Machine-learning estimates, not calculations

Within ML-r2SCAN+rVV10, rhombohedral BaSiF6(11-20) on rhombohedral TlBiS2(0001) is found to have a work of separation W_sep of 0.22 J m⁻².

Within ML-r2SCAN+rVV10, C15 HfMo2(100) on Ruddlesden-Popper Ca3Ti2O7(100) (remark: this method failed a lab check: work of separation) is found to have a work of separation W_sep of 2.28 J m⁻².

Within ML-r2SCAN+rVV10, hexagonal Sc5Ge3(10-10) on trigonal La2O2Se(01-11) (remark: this method failed a lab check: work of separation) is found to have a work of separation W_sep of 1.51 J m⁻².

Pm-3m ZrRu(100) on Pm-3m Ti3InN(100) was studied in ML-r2SCAN+rVV10, where its work of separation W_sep equals 4.38 J m⁻².

cubic LuPd(100) on trigonal BaSb2O6(10-12) was studied in ML-r2SCAN+rVV10 (remark: this method failed a lab check: work of separation), where its work of separation W_sep equals 3.79 J m⁻².

Within ML-r2SCAN+rVV10, rhombohedral KLaO2(10-14) on orthorhombic K2S3(010) is found to have a work of separation W_sep of 0.6 J m⁻².

Within ML-r2SCAN+rVV10, rhombohedral CaCN2(01-12) on trigonal SrSb2O6(10-12) is found to have a work of separation W_sep of 1.03 J m⁻².

Within ML-r2SCAN+rVV10, hexagonal Ru(10-10) on hexagonal HfB2(11-20) is found to have a work of separation W_sep of 4.86 J m⁻².

Within ML-r2SCAN+rVV10, Fm-3m ThO2(111) on F-43m GaAs(111)B is found to have a work of separation W_sep of 0.97 J m⁻².

the Pb(001)/YB2(10−11) (aluminium diboride type) interface was studied in ML-r2SCAN+rVV10 (remark: this method has passed no lab check, and failed one on pairs that react), where its work of separation W_sep equals 1.43 J m⁻².

Within ML-r2SCAN+rVV10, rhombohedral Pd20Te7(01-12) on tetragonal Sr2ZnN2(001) (remark: this method failed a lab check: work of separation) is found to have a work of separation W_sep of 1.26 J m⁻².

Within ML-r2SCAN+rVV10, Ccce AuSn4(010) on Immm Na2PtO2(001) (remark: this method failed a lab check: work of separation) is found to have a work of separation W_sep of 0.46 J m⁻².

Fm-3m CdO(100) on R-3m KLaTe2(10-14) was studied in ML-r2SCAN+rVV10, where its work of separation W_sep equals 0.77 J m⁻².

Within ML-r2SCAN+rVV10, R3m NiS(11-20) on Fd-3m YRh2(111) is found to have a work of separation W_sep of 3.32 J m⁻².

Within ML-r2SCAN+rVV10, fcc Pd(111) on trigonal AgScSe2(10-12) (remark: this method failed a lab check: work of separation) is found to have a work of separation W_sep of 1.91 J m⁻².

Within ML-r2SCAN+rVV10, Fm-3m Cu(110) on Fm-3m LaSe(100) is found to have a work of separation W_sep of 1.65 J m⁻².